{"formula": "MnAg2Au6", "sg": "C2/m, no. 12", "xc": "ML-r2SCAN", "incompressibility [GPa]": 134}
{"formula": "La8Bi5Te", "sg": "I-4, no. 82", "xc": "ML-r2SCAN", "incompressibility [GPa]": 50.4}
{"formula": "β-mercury tetraborate", "xc": "ML-r2SCAN", "incompressibility [GPa]": 158}
{"formula": "Ba3Hg3Ag4", "sg": "I-43d", "xc": "ML-r2SCAN+rVV10", "incompressibility [GPa]": 38.7}
{"formula": "KHgSbSe3", "sg": "Cc, no. 9", "xc": "ML-r2SCAN+rVV10", "incompressibility [GPa]": 20.3}
{"formula": "Zn4Fe3S7", "sg": "Pmmn, no. 59", "xc": "ML-PBEsol", "incompressibility [GPa]": 69}
{"formula": "Ba3Yb10Ge12Pt2", "sg": "Imm2", "xc": "ML-r2SCAN", "incompressibility [GPa]": 57}
{"formula": "Ti5N", "sg": "P-3c1, no. 165", "xc": "ML-r2SCAN", "incompressibility [GPa]": 142}
{"formula": "YTaCo", "sg": "P4/nmm, no. 129", "xc": "ML-r2SCAN", "incompressibility [GPa]": 110}
{"formula": "Tb2Ni2Sn", "sg": "Immm, no. 71", "xc": "ML-r2SCAN", "incompressibility [GPa]": 96}
{"formula": "MnNiRh6", "sg": "P4/mmm, no. 123", "xc": "ML-r2SCAN", "incompressibility [GPa]": 235}
{"formula": "Mg9WSe3S8", "sg": "Cc, no. 9", "xc": "ML-r2SCAN", "incompressibility [GPa]": 61}
{"formula": "CaCoRuZn2", "sg": "I-4m2, no. 119", "xc": "ML-r2SCAN", "incompressibility [GPa]": 86}
{"formula": "Be8BCl3F16", "sg": "P2, no. 3", "xc": "ML-r2SCAN", "incompressibility [GPa]": 16.6}
{"formula": "Sc2AuZn16", "sg": "R3m, no. 160", "xc": "ML-r2SCAN", "incompressibility [GPa]": 102}
{"formula": "Zn3Ag5Au12Se10", "sg": "P3m1, no. 156", "xc": "ML-r2SCAN", "incompressibility [GPa]": 68}
{"formula": "Tm6YP3S6", "sg": "P-31m, no. 162", "xc": "ML-r2SCAN", "incompressibility [GPa]": 70}
{"formula": "RbLaCdTe3", "sg": "Cmcm, no. 63", "xc": "ML-r2SCAN", "incompressibility [GPa]": 16.5}
{"formula": "Ti6PtW3N9", "sg": "P-1", "xc": "ML-r2SCAN", "incompressibility [GPa]": 299}
{"formula": "AsPSe3", "sg": "Pnn2, no. 34", "xc": "ML-r2SCAN+rVV10", "incompressibility [GPa]": 17.2}
{"formula": "Sn7MnTaW7O32", "sg": "P1, no. 1", "xc": "ML-r2SCAN+U+rVV10", "incompressibility [GPa]": 54}
{"formula": "SnZnFe", "sg": "Imm2, no. 44", "xc": "ML-r2SCAN", "incompressibility [GPa]": 85}
{"formula": "Sc3WS6", "sg": "Ia-3, no. 206", "xc": "ML-r2SCAN+U", "incompressibility [GPa]": 86}
{"formula": "Ir8ZnCo7", "sg": "Pm-3m", "xc": "ML-r2SCAN", "incompressibility [GPa]": 263}